Surrogate-model predictions

compound, functional, remark, W_sep [J/m^2]
Ta2C(10-10) [P-3m1] with a Tb(0001) [P63/mmc] overlayer, estimated r2SCAN+rVV10, -, 4.59
LiF(110)/Co(0001) interface, estimated r2SCAN+rVV10, this method failed a lab check: a work of adhesion's change between two substrates, 0.59
GeTe(11-20) [R3m] with a SrBiO3(010) [P21/c] overlayer, estimated r2SCAN+rVV10, -, 1.45
Nb2Se(001) [C2/m] with a ZrGe(010) [Pnma] overlayer, estimated r2SCAN+rVV10, -, 1.74
RuSb2(010) [Pnnm] with a V3Ge(111) [Pm-3n] overlayer, estimated r2SCAN+rVV10, this method failed a lab check: work of separation, 3.14
Cmcm HfGe2(010) on I4/mmm ZrAl3(101), estimated r2SCAN+rVV10, -, 2.68
Ga2Se3(010) [Cc] with a Na2S(111) [Fm-3m] overlayer, estimated r2SCAN+rVV10, -, 0.53
TiCoSb(110) [F-43m] with a CuBr(110) [F-43m] overlayer, estimated r2SCAN+rVV10, -, 1.56